Estimates, from a fitted model

For each compound: ML-estimated Debye temperature [K]; ML-estimated bulk modulus B [GPa]; ML-estimated shear modulus [GPa]
Fe2MnCoSi2Se5 | 260, 52, 28
Sn0.6Pb0.4Cl2 | 157, 30, 10
CeMoC<sub>3</sub> | 391, 150, 80
Ta9Cu2Pd3S7 | 251, 140, 54
PrB4Si | 718, 170, 130
Ni<sub>2</sub>Si<sub>2</sub>B<sub>2</sub>OF<sub>2</sub> | 453, 90, 50
Eu<sub>2</sub>S<sub>3</sub> | 264, 80, 34
rhenium ditelluride | 173, 43, 27
NbMo<sub>3</sub>Se<sub>8</sub> | 245, 51, 32
SnSbIn<sub>2</sub> | 161, 45, 16
rhombohedral SnAlTe<sub>3</sub> (R-3) | 169, 30, 14
InNi<sub>2</sub>Ga<sub>0.7</sub>Si<sub>0.3</sub> | 319, 140, 57
AgCr<sub>2</sub>Sb<sub>2</sub> | 211, 64, 31
Si<sub>6</sub>Bi<sub>7</sub>P<sub>6</sub>Se<sub>18</sub>S<sub>3</sub> | 184, 32, 15
trigonal LaMg<sub>2</sub>Bi<sub>2</sub> (P-3m1) | 218, 41, 26
monoclinic H<sub>2</sub>Ge<sub>2</sub>O<sub>5</sub> (C2/m) | 491, 70, 46
Hf<sub>6</sub>NiBi<sub>2</sub> | 241, 120, 62
Sr<sub>5</sub>Bi<sub>3</sub> | 170, 33, 20
ZrAlFeCoPt | 325, 170, 66
HoIn<sub>2</sub>Ir<sub>2</sub> | 203, 130, 39
DyPd4Ni | 293, 150, 58
NbGa<sub>2</sub> | 390, 130, 79
Mo3HOs3 | 374, 320, 140
Tb1.6Y0.4SnC | 290, 80, 49
Gd<sub>8</sub>Ga<sub>9.73</sub>Si<sub>36.27</sub> | 380, 90, 47
Sr<sub>2</sub>Mg<sub>3</sub>P<sub>2</sub>O<sub>2</sub> | 433, 74, 54
NdAgIn3 | 214, 65, 28
CoSbSe | 371, 110, 75
SmCr<sub>6</sub>Ge<sub>6</sub> | 459, 120, 80
TiRuNb | 370, 210, 74
HfMgBi | 206, 68, 35
Lu<sub>0.9</sub>Al<sub>0.1</sub>B<sub>2</sub> | 606, 180, 150